Read every value below as a machine-learned estimate of what the stated method would give, not as a calculation or measurement. Some random noise has been added.

The ML-predicted HSE06 value of the binding energy (positive if they attract) (between neutral defects) for Ca_Ga-P_N in gallium(III) nitride (GaN) is about -0.2 eV.
Within ML-predicted r2SCAN, the relaxed work of separation (cost per unit area of detaching the film, with the impurity on the more favourable face) for Au(111) on Mo-terminated MoB2(0001) with an amount of B equivalent to 0.86 ML where the two meet (remark: not checked against measurements) comes to 2.6 J m-2.
Result for the V_O-Ta_Ti complex in rutile titania (#136), ML-predicted HSE06 level, binding energy (positive if they attract) (between neutral defects): -0.52 eV.
In the case of the Au_{Ge}–Cr_{i} center in zinc-blende SiGe (ordered alloy structure), the binding energy (positive = bound) for neutral pair from neutral constituents from ML-predicted HSE06 is about 1.7 eV.
In the ML-predicted HSE06 description of bismuth at a substitutional site complexed with tungsten at a substitutional site (BiC–WC) in carbon (Fd-3m), the pairing energy for neutral defects (positive if bound) is 4.4 eV.
The table lists the ML-predicted HSE06 pair binding energy (positive means attraction) for neutral pair from neutral constituents for a vacancy of Te next to N on Te's site in zinc-blende CdTe (F-43m) as about 1.53 eV.
The ML-predicted r2SCAN+rVV10 result for the work of adhesion (energy per area to part the interface into relaxed surfaces, leaving the impurity where the energy is lower) of a film of Os(0001) on VB(111) with F at an areal density of 3.8 nm^-2 at the interface (remark: this method has passed no lab check, and failed one on pairs that react) is 2.8 J m-2.
Property: binding energy Eb (isolated defects minus complex) for neutral defects; system: C on a lattice site complexed with a Sc interstitial defect (C_Si–Sc_i) in diamond cubic elemental silicon (Fd-3m); ML-predicted HSE06 value: 0.5 eV.
The Eb (neutral pair from neutral constituents, energy released on pairing) obtained with ML-predicted HSE06 for the W_Ge–Ru_Si complex in zinc-blende GeSi (ordered alloy structure) is about 1.35 eV.
The value we adopt for the ML-predicted r2SCAN work of separation of a layer of Ni(001) on a substrate of PdCoO2(01-12) with 9.4 O atoms per square nanometre sandwiched between them (remark: not checked against measurements) is 1.4 J m-2.
The ML-predicted HSE06 value of the interstitial binding energy (relative to the existing neutral cluster and a distant neutral interstitial, positive if bound) for an interstitial Mn atom held at a vacant site bordered by one Sb in substitutional positions in diamond-cubic Ge (Fd-3m) is 3.7 eV.
With exchange and correlation described by ML-predicted r2SCAN, the minimum segregation energy (interface minus semiconductor interior, at the most favourable site) for one Pd atom in an interstitial position at the Ge(001) face beneath a layer of Rh (fcc) (remark: an idealized interface) is -1.5 eV.
As for Ni on Ge's site next to interstitial O in zinc-blende SiGe (F-43m, an ordered alloy), the complex binding energy for neutral pair from neutral constituents (energy released on pairing) with ML-predicted HSE06 comes out at -0.04 eV.
Turning to Ag on Si's site next to Zr on Si's site in diamond cubic Si (Fd-3m), the ML-predicted HSE06 binding energy (positive if they attract) (between neutral defects) amounts to about 1.5 eV.
The relaxed work of separation (cost per unit area of detaching the film, with the impurity on the more favourable face) for Cr(110)/VC(001) with N at 0.83 monolayer coverage between film and substrate (remark: this method has passed no lab check, and failed one on pairs that react), according to ML-predicted r2SCAN+rVV10, is 0.8 J m-2.
